# Approximate values from a learned model for known or invented materials (not calculations)

According to ML-HSE06 + spin-orbit coupling, the In0.0625Ga0.9375As0.625P0.375/InAsP (81.25% P) heterojunction grown on GaAs(001) (remark: this method failed a lab check) has a valence band discontinuity ΔEv (positive if higher in In0.0625Ga0.9375As0.625P0.375) of 0.02 eV. At the ML-HSE06 + spin-orbit coupling level, the GaAs/In0.5Al0.1875Ga0.3125As0.8125P0.1875 heterojunction grown on GaAs(110) (remark: this method failed a lab check) shows a valence band discontinuity ΔEv (positive if higher in GaAs) of -0.02 eV. At the ML-HSE06 + spin-orbit coupling level, the In0.3125Ga0.6875As0.75Sb0.25/GaAsSb (93.75% Sb) heterojunction grown on Al0.125Ga0.875As0.75Sb0.25(001) (remark: this method failed a lab check) shows a valence band discontinuity ΔEv (positive if higher in In0.3125Ga0.6875As0.75Sb0.25) of -0.54 eV. According to ML-HSE06 + spin-orbit coupling, In0.5Al0.125Ga0.375As0.125Sb0.875/In0.875Al0.125As0.125Sb0.875 on In0.5Al0.125Ga0.375As0.125Sb0.875(001) (remark: this method failed a lab check) has a valence band discontinuity ΔEv (positive if higher in In0.5Al0.125Ga0.375As0.125Sb0.875) of -0.10 eV. According to ML-HSE06 + spin-orbit coupling, the InGaAs (93.75% In)/InGaP (50% In) heterojunction grown on GaAs(001) (remark: this method failed a lab check) has a valence band discontinuity ΔEv (positive if higher in In0.9375Ga0.0625As) of 0.79 eV. At the ML-HSE06 + spin-orbit coupling level, Al0.1875Ga0.8125As0.75P0.25/Al0.75Ga0.25As0.75P0.25 on Si0.6875Ge0.3125(001) (remark: this method failed a lab check) shows a valence band discontinuity ΔEv (positive if higher in Al0.1875Ga0.8125As0.75P0.25) of 0.33 eV. At the ML-HSE06 + spin-orbit coupling level, the Zn0.875Cd0.125S0.625Te0.375/AlGaAs (25% Al) heterojunction grown on GaAs(001) (remark: this method failed a lab check) shows a valence band discontinuity ΔEv (positive if higher in Zn0.875Cd0.125S0.625Te0.375) of -0.32 eV. According to ML-HSE06 + spin-orbit coupling, In0.6875Al0.3125As/ZnSe0.1875Te0.8125 on InAs(110) (remark: this method failed a lab check) has a valence band discontinuity ΔEv (positive if higher in In0.6875Al0.3125As) of 0.12 eV.